Estimates, from a fitted model

Each compound, then its ML-estimated lattice parameter a [Å]
cubic CdNa2Si (space group No. 216): 5.551
cubic Fe4NdNi3O12 (space group No. 204): 7.48
CaMg3 (space group Pm-3m): 5.913
tetragonal NbPrSi (space group No. 129): 4.115
rhombohedral Eu4PdSe2 (space group No. 166): 7.00
Lu4ScNi (space group F-43m): 11.42
hexagonal H2O26Pb10V6 (space group No. 176): 8.49
hexagonal Ga8In4Sr3 (space group No. 186): 4.536
cubic BBaTa3 (space group No. 221): 4.916
Sr2NdAlO6 (space group Fm-3m): 7.25
hexagonal Nd3Sb5Zr (space group No. 193): 9.26
trigonal BaK4P6S18 (space group No. 159): 11.27
cubic CSi2Sn (space group No. 225): 5.018
Tm2S2O7 (space group Fd-3m): 8.93
hexagonal CuLuNi4 (space group No. 191): 5.073
tetragonal AgAsOsY (space group No. 129): 6.46
BaNdAlO4 (space group I4/mmm): 4.280
trigonal Ce1.3Nd0.7O3 (space group No. 164): 4.153
cubic BCu2Ti (space group No. 225): 5.982
tetragonal Au4Mg2Na (space group No. 139): 8.48
hexagonal Ge2K3LuO7 (space group No. 194): 6.73
tetragonal Mg1.3Pt0.7 (space group No. 123): 5.504
tetragonal Lu4O7Se3Si2 (space group No. 141): 8.87
As2Ni2Tm (space group I4/mmm): 3.973